# Values estimated by a neural network for known or invented materials (not calculations)

ML-r2SCAN+rVV10 predicts that V(Ba)^{0} in Pt2Ba2Ge (Imm2, #44) (at the Ba-rich extreme) has a defect formation energy of 1.94 eV.